Estimated by a model fitted to DFT

Task: estimate the estimated HSE06 result for a complex of a barium-for-silicon substitution and a fluorine-for-carbon substitution in 4H-carborundum (P6₃mc, #186).
Answer: E_bind (energy released on pairing) for Ba(Si)⁰ + F(C)²⁺ → (Ba(Si)-F(C))²⁺ 4.02 eV